Machine-learning estimates, not calculations

Q: What does ML-estimated r²SCAN+rVV10 give for Fm-3m CaF2(111) on C2/m Lu2Si2O7(010)?
A: The ideal work of separation is 1.1 J/m².

Q: What does ML-estimated r²SCAN+rVV10 give for SrH₂ (001) (Pnma) covered by PdCoO₂ (0001) (R3̄m) (remark: this method failed a lab check: work of separation)?
A: The ideal work of separation is 2.8 J/m².

Q: What does ML-estimated r²SCAN+rVV10 give for FeAs₂ (001) (Pnnm) covered by W (110) (Im3̄m) (remark: this method failed a lab check: work of separation)?
A: The ideal work of separation is 3.7 J/m².

Task: estimate the ML-estimated r²SCAN+rVV10 result for Li₃NbO₄ (110) (I4̄3m) covered by Cu (110) (Fm3̄m) (remark: this method failed a lab check: work of separation).
Answer: ideal work of separation 0.9 J/m²

Q: What does ML-estimated r²SCAN+rVV10 give for As₂Se₃ (010) (P2₁/c) covered by V₃Sb (110) (Pm3̄n) (remark: this method failed a lab check: work of separation)?
A: The ideal work of separation is 4 J/m².

Task: estimate the ML-estimated r²SCAN+rVV10 result for HfO₂ (011) (Pbca) covered by BaNbO₃ (111) (Pm3̄m) (remark: this method failed a lab check: work of separation).
Answer: ideal work of separation 2.1 J/m²

Q: What does ML-estimated r²SCAN+rVV10 give for Ti₆Ge₅ (010) (Ibam) covered by Cr₅B₃ (001) (I4/mcm)?
A: The ideal work of separation is 4.9 J/m².

Task: estimate the ML-estimated r²SCAN+rVV10 result for CaSe (100) (Fm3̄m) covered by TiC (100) (Fm3̄m) (remark: this method failed a lab check: work of separation).
Answer: ideal work of separation 0.6 J/m²

Q: What does ML-estimated r²SCAN+rVV10 give for P63/mmc Ti2GaN(10-10) on Im-3m Li(110)?
A: The ideal work of separation is 1.4 J/m².

Task: estimate the ML-estimated r²SCAN+rVV10 result for SrBr₂ (001) (P4/n) covered by Nb₅B₆ (010) (Cmmm) (remark: this method failed a lab check: work of separation).
Answer: ideal work of separation 0.9 J/m²

Task: estimate the ML-estimated r²SCAN+rVV10 result for Fm-3m Rh(111) on Pnma NaMgF3(010) (remark: this method failed a lab check: work of separation).
Answer: ideal work of separation 0.6 J/m²

Q: What does ML-estimated r²SCAN+rVV10 give for ScAl₃ (110) (Pm3̄m) covered by PtTe (0001) (R3̄m)?
A: The ideal work of separation is 1.3 J/m².

Task: estimate the ML-estimated r²SCAN+rVV10 result for the NiSi₂ (110)/Ir (001) interface (remark: this method has passed no lab check, and failed one on pairs that react).
Answer: ideal work of separation 4.9 J/m²

Task: estimate the ML-estimated r²SCAN+rVV10 result for CdS (0001)A (P6₃mc) covered by Sc₅Ge₃ (0001) (P6₃/mcm) (remark: this method failed a lab check: work of separation).
Answer: ideal work of separation 2.2 J/m²

Task: estimate the ML-estimated r²SCAN+rVV10 result for ZrSiO₄ (110) (I4₁/amd) covered by Al₄CO₄ (010) (Cmc2₁).
Answer: ideal work of separation 1.4 J/m²

Task: estimate the ML-estimated r²SCAN+rVV10 result for Pm-3m TiRe(111) on P63/mmc WS2(0001) (remark: this method failed a lab check: work of separation).
Answer: ideal work of separation 1.5 J/m²

Q: What does ML-estimated r²SCAN+rVV10 give for Ti₈Se₃ (201̄) (C2/m) covered by Cu (111) (Fm3̄m)?
A: The ideal work of separation is 3.6 J/m².

Q: What does ML-estimated r²SCAN+rVV10 give for GdNbO₄ (010) (C2/c) covered by Na₂PtO₂ (011) (Immm)?
A: The ideal work of separation is 0.6 J/m².

Task: estimate the ML-estimated r²SCAN+rVV10 result for LiZnP (110) (F4̄3m) covered by SiC₂N₄ (110) (Pn3̄m).
Answer: ideal work of separation 0.5 J/m²

Task: estimate the ML-estimated r²SCAN+rVV10 result for SiO₂ (001) (P4₃2₁2) covered by SrSi₆N₈ (010) (Imm2).
Answer: ideal work of separation 2.9 J/m²

Task: estimate the ML-estimated r²SCAN+rVV10 result for NiAl (110) (Pm3̄m) covered by AuSn₄ (110) (Ccce).
Answer: ideal work of separation 1.9 J/m²

Q: What does ML-estimated r²SCAN+rVV10 give for Nb₃Si (100) (P4₂/n) covered by Ti₃Se₄ (101̄0) (P6₃/m)?
A: The ideal work of separation is 2.4 J/m².

Task: estimate the ML-estimated r²SCAN+rVV10 result for FeAl₃Si₂ (001) (Pbcn) covered by AuZn (110) (Pm3̄m).
Answer: ideal work of separation 2.8 J/m²

Q: What does ML-estimated r²SCAN+rVV10 give for PdCu₃ (100) (Pm3̄m) covered by TaB₂ (0001) (P6/mmm)?
A: The ideal work of separation is 4.6 J/m².